{"compound": "Sr4Au2Bi5", "space_group": "P2/m", "method": "ML-r²SCAN+rVV10", "ρλ along the worst axis [×10⁻¹⁶ Ω m²]": 37.1}
{"compound": "VCu₂Y", "space_group": "R3̄m, #166", "method": "ML-r2SCAN", "ρλ along the worst axis [×10⁻¹⁶ Ω m²]": 35.7}
{"compound": "Ca₃Si₄Ga₇", "space_group": "C2/m, #12", "method": "ML-r2SCAN", "ρλ along the worst axis [×10⁻¹⁶ Ω m²]": 38.0}
{"compound": "HfRhB", "space_group": "Cmcm", "method": "ML-r2SCAN", "ρλ along the worst axis [×10⁻¹⁶ Ω m²]": 40.5}
{"compound": "In₂Pd₅Hf", "space_group": "I4/mmm, #139", "method": "ML-r2SCAN", "ρλ along the worst axis [×10⁻¹⁶ Ω m²]": 30.1}
{"compound": "CrAg4PtGa2", "space_group": "P4/mmm", "method": "ML-r2SCAN", "ρλ along the worst axis [×10⁻¹⁶ Ω m²]": 20.2}
{"compound": "V2NiB2", "space_group": "P4/mbm", "method": "ML-r2SCAN", "ρλ along the worst axis [×10⁻¹⁶ Ω m²]": 14.1}
{"compound": "PdCaSr₂", "space_group": "Cmcm, #63", "method": "ML-r2SCAN", "ρλ along the worst axis [×10⁻¹⁶ Ω m²]": 47.7}
{"compound": "Zn₄AgCa₂Ge₃", "space_group": "P4̄m2, #115", "method": "ML-r2SCAN", "ρλ along the worst axis [×10⁻¹⁶ Ω m²]": 72}
{"compound": "SrNiPtSn2", "space_group": "P4/nmm", "method": "ML-r2SCAN", "ρλ along the worst axis [×10⁻¹⁶ Ω m²]": 33.4}
{"compound": "RhCoNiO₄", "space_group": "P4₁22, #91", "method": "ML-r²SCAN+U", "ρλ along the worst axis [×10⁻¹⁶ Ω m²]": 87}
{"compound": "Y3Sc9InCu5", "space_group": "Immm", "method": "ML-r2SCAN", "ρλ along the worst axis [×10⁻¹⁶ Ω m²]": 44.9}
{"compound": "Y2MgGe2", "space_group": "P4/mbm", "method": "ML-r2SCAN", "ρλ along the worst axis [×10⁻¹⁶ Ω m²]": 44.8}
{"compound": "Ga₅Ni₆Mn", "space_group": "Cmmm, #65", "method": "ML-r2SCAN", "ρλ along the worst axis [×10⁻¹⁶ Ω m²]": 13.5}
{"compound": "CoY₆Sb₂", "space_group": "P6̄2m, #189", "method": "ML-r²SCAN+rVV10", "ρλ along the worst axis [×10⁻¹⁶ Ω m²]": 68}
{"compound": "Pd₂Ta₂Ba", "space_group": "I4/mmm, #139", "method": "ML-r2SCAN", "ρλ along the worst axis [×10⁻¹⁶ Ω m²]": 39.4}